Machine-learning estimates, not calculations

With ML-predicted hybrid DFT (HSE06), we obtain for a complex of Cu incorporated on the Ga sublattice and interstitial Cl (Cu(Ga)–Cl(i)) in zinc blende gallium(III) arsenide (F-43m, No. 216) a pair binding energy for E_F at the VBM (positive = bound) of 0.72 eV.
With surrogate hybrid DFT (HSE06), we obtain for a complex of Be incorporated on the Si sublattice and interstitial N (Be(Si)–N(i)) in 4H-silicon carbide (P63mc, No. 186) (remark: shallow levels aren't counted) a (+1/0) donor level above the valence band of 0.78 eV.
Calculations on Be on Zr's site next to Cd on Zr's site in HfZrO4 (Pc) (an ordered alloy) with estimated hybrid DFT (HSE06) (remark: shallow levels aren't counted) yield a (+1/0) donor level above the valence band of 0.69 eV.
With ML-estimated hybrid DFT (HSE06), we obtain for a complex of As incorporated on the In sublattice and Sc incorporated on the Ga sublattice (As(In)–Sc(Ga)) in monoclinic IGZO (P2/m, No. 10) (chemically ordered alloy) a pair binding energy for neutral defects (positive = bound) of 0.18 eV.
Calculations on N migration by the vacancy mechanism in CaF2 (Fm-3m) (fluorite-type, on F's site, paired with a vacancy of F, charge -1) with surrogate hybrid DFT (HSE06) yield a migration barrier of 1.5 eV.
Calculations on Mo(i) migration in bulk 2H-tungsten diselenide (q = +1) with ML-predicted hybrid DFT (HSE06) yield a migration barrier of 1.52 eV.
With surrogate hybrid DFT (HSE06), we obtain for Fe migration by the interstitial mechanism in SnO2 (P42/mnm) (rutile, charge +3) a migration barrier of 0.53 eV.
With ML-DFT (r2SCAN), we obtain for Pd migration by the interstitial mechanism in TiO2 (P42/mnm) (rutile, charge +3) a migration barrier of 1.07 eV.
Calculations on a complex of C incorporated on the Si sublattice and P incorporated on the O sublattice (C(Si)–P(O)) in quartz (silicon dioxide) (P3221, No. 154) with ML-hybrid DFT (HSE06) (remark: shallow levels aren't counted) yield a (+3/+2) triple donor level above the valence band of 0.74 eV.
Calculations on Zr-vacancy-assisted migration of Zr-site Sc in tetragonal zirconium dioxide (q = -5) with ML-predicted hybrid DFT (HSE06) yield a migration barrier of 3.02 eV.
With ML-hybrid DFT (HSE06), we obtain for Li on Al's site next to a vacancy of Al in zinc-blende AlAs (F-43m) (remark: shallow levels aren't counted) a (+1/0) donor level above the valence band of 0.12 eV.
Calculations on Ni on Al's site next to Ti on Al's site in α-Al2O3 (R-3c) with ML-predicted hybrid DFT (HSE06) (remark: shallow levels aren't counted) yield a (−3/−4) transition level above the valence band of 8.08 eV.
With ML-estimated DFT (r2SCAN), we obtain for As migration by the interstitial mechanism in SrTiO3 (I4/mcm) (tetragonal, charge +3) a migration barrier of 1.13 eV.
Calculations on a complex of Re incorporated on the Si sublattice and S incorporated on the N sublattice (Re(Si)–S(N)) in beta-silicon nitride (P63/m, No. 176) with ML-estimated hybrid DFT (HSE06) (remark: shallow levels aren't counted) yield a (+3/+2) triple donor level below the conduction band of 5.56 eV.
With ML-hybrid DFT (HSE06), we obtain for a complex of Pd at a substitutional site and W at a substitutional site (Pd(Ge)–W(Ge)) in diamond-cubic germanium a pair binding energy for E_F at the CBM (positive = bound) of 1.05 eV.
With ML-estimated DFT (r2SCAN), we obtain for C(i) migration in rutile germania (q = +4) a migration barrier of 1.32 eV.
With ML-predicted hybrid DFT (HSE06), we obtain for a complex of As incorporated on the N sublattice and F incorporated on the N sublattice (As(N)–F(N)) in wurtzite gallium(III) nitride (P63mc, No. 186) a pair binding energy for neutral defects (positive = bound) of 0.84 eV.
Calculations on Ge migration by the interstitial mechanism in AlN (P63mc) (wurtzite, charge +2) with ML-estimated hybrid DFT (HSE06) yield a migration barrier of 1.09 eV.
Calculations on a complex of Al incorporated on the Zn sublattice and P incorporated on the Zn sublattice (Al(Zn)–P(Zn)) in cubic zinc telluride (F-43m, No. 216) with ML-hybrid DFT (HSE06) yield a pair binding energy for neutral defects (positive = bound) of 1.6 eV.
With ML-predicted hybrid DFT (HSE06), we obtain for Li on Ga's site next to Mn on Ga's site in β-Ga2O3 (C2/m) a pair binding energy for Li(Ga)⁻² + Mn(Ga)⁺¹ ⇌ (Li(Ga)-Mn(Ga))⁻¹ (positive = bound) of 1.14 eV.
With ML-predicted hybrid DFT (HSE06), we obtain for a complex of Re incorporated on the Hf sublattice and Sn incorporated on the Hf sublattice (Re(Hf)–Sn(Hf)) in monoclinic hafnia a pair binding energy for neutral defects (positive = bound) of 0.01 eV.
Calculations on a complex of Sn incorporated on the In sublattice and interstitial Co (Sn(In)–Co(i)) in cubic indium(III) oxide with ML-hybrid DFT (HSE06) (remark: shallow levels aren't counted) yield a (+3/+2) triple donor level above the valence band of 1.54 eV.
With ML-predicted hybrid DFT (HSE06), we obtain for a complex of Be incorporated on the B sublattice and Hf incorporated on the B sublattice (Be(B)–Hf(B)) in cubic boron nitride (F-43m, No. 216) a pair binding energy for E_F at the VBM (positive = bound) of 0.83 eV.
Calculations on a vacancy of Si next to interstitial Be in HfSiO4 (I41/amd) with surrogate hybrid DFT (HSE06) yield a pair binding energy for V(Si)⁻⁴ + Be(i)⁺² ⇌ (V(Si)-Be(i))⁻² (positive = bound) of 5.49 eV.